| formula | functional | remark | electron barrier [eV] |
|---|---|---|---|
| vanadium disulfide/tin monoxide monolayer junction | ML-r²SCAN+rVV10 with HSE06 band edges | this method failed a lab check | 2.99 |
| tin(101)/MoSSe monolayer (Se side down) junction | ML-r²SCAN+rVV10 with HSE06 band edges | this method failed a lab check | 0.88 |
| tantalum nitride (100)/molybdenum disulfide monolayer junction | ML-r²SCAN+rVV10 with HSE06 band edges | this method failed a lab check | 0.38 |
| copper(100)/molybdenum disulfide monolayer junction | ML-r²SCAN+rVV10 with HSE06 band edges | this method failed a lab check | 0.57 |
| molybdenum(111)/gallium selenide monolayer junction | ML-r²SCAN+rVV10 with HSE06 band edges | this method failed a lab check | 1.16 |
| aluminum(111)/tin disulfide monolayer junction | ML-r²SCAN+rVV10 with HSE06 band edges | this method failed a lab check | 0.88 |
| vanadium diselenide/molybdenum diselenide monolayer junction | ML-r²SCAN+rVV10 with HSE06 band edges | this method failed a lab check | 1.28 |
| indium(101)/molybdenum ditelluride monolayer junction | ML-r²SCAN+rVV10 with HSE06 band edges | this method failed a lab check | 0.36 |
| monolayer MoSe2 on Hf(0001) | ML-r²SCAN+rVV10 with HSE06 band edges | this method failed a lab check | 0.76 |
| monolayer Sb2Te3 on VSe2 | ML-r²SCAN+rVV10 with HSE06 band edges | this method failed a lab check | 0.42 |
| niobium nitride (100)/α-In2Se3 monolayer (octahedral indium down) junction | ML-r²SCAN+rVV10 with HSE06 band edges | this method failed a lab check | -0.41 |
| molybdenum(110)/hafnium disulfide monolayer junction | ML-r²SCAN+rVV10 with HSE06 band edges | this method failed a lab check | 0.41 |
| monolayer antimonene on Re(0001) | ML-r²SCAN+rVV10 with HSE06 band edges | this method failed a lab check | 0.76 |
| molybdenum(111)/antimonene monolayer junction | ML-r²SCAN+rVV10 with HSE06 band edges | this method failed a lab check | 1.03 |
| yttrium(10-10)/tin selenide monolayer junction | ML-r²SCAN+rVV10 with HSE06 band edges | this method failed a lab check | 0.66 |
| monolayer MoSe2 on Zn(0001) | ML-r²SCAN+rVV10 with HSE06 band edges | this method failed a lab check | 0.57 |
| monolayer MoSi2N4 on Td-MoTe2 | ML-r²SCAN+rVV10 with HSE06 band edges | this method failed a lab check | 1.03 |
| monolayer α-In2Se3 (octahedral In down) on Ca2N | ML-r²SCAN+rVV10 with HSE06 band edges | this method failed a lab check | -0.22 |
| titanium(10-11)/h-BN monolayer junction | ML-r²SCAN+rVV10 with HSE06 band edges | this method failed a lab check | 1.94 |
| molybdenum disilicide (110)/germanium monosulfide monolayer junction | ML-r²SCAN+rVV10 with HSE06 band edges | this method failed a lab check | 0.89 |
| Cu3Au(111)/platinum diselenide monolayer junction | ML-r²SCAN+rVV10 with HSE06 band edges | this method failed a lab check | 0.87 |
| vanadium diselenide/platinum ditelluride monolayer junction | ML-r²SCAN+rVV10 with HSE06 band edges | this method failed a lab check | 0.83 |
| monolayer SnS2 on Cu(100) | ML-r²SCAN+rVV10 with HSE06 band edges | this method failed a lab check | 0.47 |
| silver(111)/zirconium triselenide monolayer junction | ML-r²SCAN+rVV10 with HSE06 band edges | this method failed a lab check | 0.32 |